tetragonal IrNi₃Ba₂Si₄ (space group P4̄m2)
functional: ML-r²SCAN
elastic modulus: 102 GPa

Mg6Ir2O9 (space group P-31m)
functional: ML-r²SCAN
elastic modulus: 255 GPa

tetragonal Ti₂GeAl (space group P4/mmm)
functional: ML-r²SCAN
elastic modulus: 186 GPa

K2ZrSe3 (space group R3)
functional: ML-r2SCAN+rVV10
elastic modulus: 34.2 GPa

orthorhombic La₂Sr₃O (space group Cmcm)
functional: ML-r²SCAN
elastic modulus: 27.5 GPa

rhombohedral Mn₃CoO₈ (space group R3̄m)
functional: ML-r²SCAN
elastic modulus: 120 GPa

orthorhombic AlSrF₅ (space group Pmma)
functional: ML-r2SCAN+rVV10
elastic modulus: 91 GPa

orthorhombic Sn₅Ir₃La₂ (space group Cmc2₁)
functional: ML-r²SCAN
elastic modulus: 119 GPa